These calculated values have been blurred a little, so none is exact

crystal & symmetry & system & functional & remark & result \\
\hline
polar orthorhombic HfO2 & - & C at a site normally held by O directly beside a single C atom replacing O & approximate HSE06 & a level of C_O–C_O may be missing & pair binding energy at total charge -4 -0.42 eV \\
4H-SiC & - & complex of Mg on the Si site and Sc replacing a Si atom & approximate HSE06 & - & binding energy (positive if they attract) (Mg_Si(-1) + Sc_Si(-1) → Mg_Si–Sc_Si(-2)) -0.45 eV \\
monoclinic Ga2O3 & - & single Li atom replacing Ga as a nearest neighbour of Al substituting for Ga & approximate HSE06 & - & stabilization energy of the pair in Al_Ga(0) + Li_Ga(0) → Al_Ga–Li_Ga(0) -0.31 eV \\
α-Al2O3 & R-3c & vacant oxygen site beside yttrium substituting for aluminum & approximate HSE06 & - & binding energy associated with Y_Al(0) + v_O(+2) → Y_Al–v_O(+2) 1.05 eV \\
zinc-blende InP & - & interstitial H beside S on the P site & approximate HSE06 & - & association energy for S_P(+1) + H_i(+1) → S_P–H_i(+2) -0.59 eV \\